Hf-Ta-Mo-Sn compound Hf₂Ta₄Mo₆Sn (space group #44) by ML-DFT (r2SCAN) => bulk elastic modulus 206 GPa
rhodium iridium tantalum telluride (RhIrTa₂Te₄) (space group #2) by ML-DFT (r2SCAN) => bulk elastic modulus 49.6 GPa
barium palladium tin germanide (Ba₂Pd₃Sn₄Ge) (space group #115) by ML-DFT (r2SCAN) => bulk elastic modulus 69 GPa
TiMn₁₂Cu₉ReMo₃ (space group #164) by ML-DFT (r2SCAN) => bulk elastic modulus 128 GPa